Values estimated by a neural network (not simulated directly)

## ordered Hf0.5Zr0.5Ir2Zn in No. 123
ML-r2SCAN meta-GGA results
absorption of a small sphere in water (700 to 1350 nm): 3.32 μm²/μm³